Machine-learned estimates follow: all values approximate what the named method would give, and none is a calculation or measurement. Some random noise has been added.

We consider an overlayer of W(110) on Mn5Si3-type Ti5Si3(10-10) with O at an areal density of 13.2 nm^-2 at the buried interface (remark: not checked against measurements), for which the estimated r2SCAN work of adhesion (energy per area to part the interface into relaxed surfaces, leaving the impurity where the energy is lower) is 1.10 J/m².
Turning to the Ca_In substitutional defect next to Sb on the In sublattice in InGaAs2, the estimated HSE06 pair binding strength (energy by which the neutral pair lies below its separate neutral constituents) amounts to 1.2 eV.
Checked the estimated HSE06 neutral-state binding energy for a pair of adjacent defects in SiGe comprising the Pt-on-Ge substitution and one Mn atom in place of a host Ge atom and got 0.40 eV.
Estimated HSE06 puts the association energy (energy released on pairing, with all species neutral) for substitutional P on the Si site adjacent to an interstitial Mn atom in SiGe (F-43m) at 0.1 eV.
If you need the binding energy (separated minus paired, all defects neutral) for a single As atom replacing Se adjacent to one Zr atom adsorbed on the sheet in monolayer MoSe2, estimated HSE06 gives 1.3 eV.
The estimated HSE06 value of the binding energy for an interstitial C atom directly beside an extra Mn atom between lattice sites in anatase TiO2 (remark: all defects neutral) is about 2.60 eV.
Within estimated HSE06, the binding energy (neutral pair relative to its separate neutral parts, positive if bound) for a defect pair in SiGe with P on the Ge sublattice next to Zr at an interstitial site comes to 1.3 eV.
Estimated neutral-pair binding energy for one Cl atom in an interstitial position with one O atom in an interstitial position as its nearest neighbour in MoS2 (P63/mmc) (estimated HSE06): 0.34 eV.
Next is the Sr_W substitutional defect paired with the Pd_i defect at nearest-neighbour distance in bulk 2H-WS2, where estimated HSE06 puts the pair binding energy (energy of the isolated neutral defects minus that of the neutral pair) at 1.8 eV.
Checked the estimated r2SCAN interfacial dopant segregation energy for the N interstitial in the interfacial region of Cr3Ga/Si(110) (remark: an idealized interface) and got about -1.83 eV.
The estimated r2SCAN value of the interface segregation energy for the W_i defect at the interface of Si(001) with an overlayer of amorphous ScTaO4 (remark: an idealized interface; a learned potential made the glass) is 0.2 eV.
What does estimated r2SCAN+rVV10 give for the relaxed work of adhesion of an overlayer of Au(111) on rhombohedral trifluoride-type AlF3(11-20) with S at an areal density of 3.6 nm^-2 at the buried interface (remark: this method failed a lab check: a work of adhesion's change between two substrates)? 0.3 J/m2.
For a system consisting of an interface between Lu3Si5 and Ge(111) containing N on the Ge sublattice (remark: an idealized interface), the estimated r2SCAN segregation energy (final minus initial energy as the dopant leaves the semiconductor interior for the best interface site) is -3.8 eV.
The estimated r2SCAN result for the dopant segregation energy (best interface site relative to the semiconductor interior, negative if the interface is preferred) of one Al atom in an interstitial position in the interfacial region of amorphous La2O3/Si(001) (remark: an idealized interface; a learned potential made the glass) is -2.9 eV.
If you need the interstitial detachment energy (cost of moving the added interstitial far from the cluster, all species neutral) for Si containing an extra Zr atom between lattice sites attached to a dopant-vacancy complex of composition Sb4V, estimated HSE06 gives 1.33 eV.
For the Mo_i defect placed at the Ir (fcc)-on-Si(001) interface (remark: an idealized interface), estimated r2SCAN gives the best-site segregation energy as -2.1 eV.
The complex binding energy (sum of the two neutral formation energies minus that of the neutral pair) for the nearest-neighbour pair of the Re-on-Ge substitution and an extra Sc atom between lattice sites in SiGe (F-43m), according to estimated HSE06, is about 2.13 eV.
If estimated HSE06 is used for an extra C atom between lattice sites bound to a vacant site bordered by two Ga in substitutional positions in Si, the resulting attachment energy (one extra neutral interstitial joining a neutral cluster, positive if bound) is 5.5 eV.
